Estimates for ideal, clean interfaces

1. P4/mmm TiAl(110) on Pm-3m LuPd(110): estimated r²SCAN+rVV10 work per unit area to separate the interface into two free surfaces 2.45 J m⁻²
2. CsBr(110) [Pm-3m] on top of NdAlO3(10-14) [R-3c]: estimated r²SCAN+rVV10 work per unit area to separate the interface into two free surfaces 0.48 J m⁻²
3. Be(0001) [P6_3/mmc] on top of RbSmS2(10-14) [R-3m]: estimated r²SCAN+rVV10 (remark: this method failed a lab check: work of separation) work per unit area to separate the interface into two free surfaces 0.9 J m⁻²
4. Fm-3m Rb2Te(110) on R-3c GaF3(10-14): estimated r²SCAN+rVV10 work per unit area to separate the interface into two free surfaces 0.81 J m⁻²
5. Ni(111) [Fm-3m] on top of Lu2Si2O7(110) [C2/m]: estimated r²SCAN+rVV10 (remark: this method failed a lab check: work of separation) work per unit area to separate the interface into two free surfaces 1.11 J m⁻²
6. Ta(110) [Im-3m] on top of K2PtCl6(110) [Fm-3m]: estimated r²SCAN+rVV10 (remark: this method failed a lab check: work of separation) work per unit area to separate the interface into two free surfaces 2.12 J m⁻²
7. P42/mnm FeGa3(111) on R-3m Sb2Te3(0001): estimated r²SCAN+rVV10 work per unit area to separate the interface into two free surfaces 0.86 J m⁻²
8. Zr3AlN(001) [Cmcm] on top of Ta3N5(001) [Cmcm]: estimated r²SCAN+rVV10 (remark: this method failed a lab check: work of separation) work per unit area to separate the interface into two free surfaces 3.31 J m⁻²
9. Os(0001) [P6_3/mmc] on top of Ba2ZnAs2(010) [Ibam]: estimated r²SCAN+rVV10 (remark: this method failed a lab check: work of separation) work per unit area to separate the interface into two free surfaces 1.46 J m⁻²
10. P63/mmc Be(0001) on Im-3m Nb(100): estimated r²SCAN+rVV10 work per unit area to separate the interface into two free surfaces 3.56 J m⁻²
11. NiTe2(0001) [P-3m1] on top of Pt(100) [Fm-3m]: estimated r²SCAN+rVV10 work per unit area to separate the interface into two free surfaces 2.51 J m⁻²
12. TaSb2(10-1) [C2/m] on top of FeNi3(110) [Pm-3m]: estimated r²SCAN+rVV10 work per unit area to separate the interface into two free surfaces 2.72 J m⁻²
13. MoN(10-10) [P6_3mc] on top of CaSnO3(01-12) [R-3]: estimated r²SCAN+rVV10 (remark: this method failed a lab check: work of separation) work per unit area to separate the interface into two free surfaces 2.49 J m⁻²
14. Pm-3m ScAl3(100) on Pm-3m Sc3InN(100): estimated r²SCAN+rVV10 work per unit area to separate the interface into two free surfaces 2.51 J m⁻²
15. YAg(100) [Pm-3m] on top of LaSF(001) [P4/nmm]: estimated r²SCAN+rVV10 (remark: this method failed a lab check: work of separation) work per unit area to separate the interface into two free surfaces 1.54 J m⁻²
16. Pm-3m RuAl(100) on I-42m Cu2ZnSiTe4(001): estimated r²SCAN+rVV10 (remark: this method failed a lab check: work of separation) work per unit area to separate the interface into two free surfaces 2.97 J m⁻²
17. Y4C5(110) [Pbam] on top of MgTe2(100) [Pa-3]: estimated r²SCAN+rVV10 (remark: this method failed a lab check: work of separation) work per unit area to separate the interface into two free surfaces 1.2 J m⁻²
18. Ru4Si3(001) [Pnma] on top of NbRu(111) [P4/mmm]: estimated r²SCAN+rVV10 work per unit area to separate the interface into two free surfaces 5.28 J m⁻²
19. RbTmO2(10-14) [R-3m] on top of Au2O3(010) [Fdd2]: estimated r²SCAN+rVV10 work per unit area to separate the interface into two free surfaces 1.61 J m⁻²
20. Ti2GaN(0001) [P6_3/mmc] on top of MgS(100) [Fm-3m]: estimated r²SCAN+rVV10 (remark: this method failed a lab check: work of separation) work per unit area to separate the interface into two free surfaces 1.87 J m⁻²
21. TaMoN(001) [P4/nmm] on top of Zr(10-10) [P6_3/mmc]: estimated r²SCAN+rVV10 work per unit area to separate the interface into two free surfaces 2.76 J m⁻²
22. Pnma Ni2Si(101) on I-42d CuPN2(100): estimated r²SCAN+rVV10 (remark: this method failed a lab check: work of separation) work per unit area to separate the interface into two free surfaces 2.99 J m⁻²
23. GaSb(100) [F-43m] on top of Li3NbO4(100) [I-43m]: estimated r²SCAN+rVV10 work per unit area to separate the interface into two free surfaces 0.64 J m⁻²
24. La2Sn2O7(100) [Fd-3m] on top of Sr4As2O(001) [I4/mmm]: estimated r²SCAN+rVV10 work per unit area to separate the interface into two free surfaces 2.36 J m⁻²